Surrogate-model predictions for real and hypothetical materials

We ran an ML model of a dielectric-dependent hybrid + SOC on the CaxPb1−xTiO3 (x = 0.5)–AgTaO3 heterointerface, pseudomorphic on Ca0.5Pb0.5SnO3(001) (remark: this method failed a lab check) and found that its hole barrier from the first layer into the second is 0.63 eV.
We ran an ML model of a dielectric-dependent hybrid + SOC on KTaO3/LaAlO3 on SrTiO3(001) (remark: this method failed a lab check) and found that its hole barrier from the first layer into the second is -0.24 eV.
When LaAlO3/Ba0.5Sr0.5Hf0.25Ti0.75O3 on SrSnO3(001) is calculated with an ML model of a dielectric-dependent hybrid + SOC (remark: this method failed a lab check), the hole barrier from the first layer into the second is 0.01 eV.
We ran an ML model of a dielectric-dependent hybrid + SOC on the KTaxSb1−xO3 (x = 0.5)–AgTaO3 heterointerface, pseudomorphic on La0.5Bi0.5ScO3(001) (remark: this method failed a lab check) and found that its hole barrier from the first layer into the second is -0.96 eV.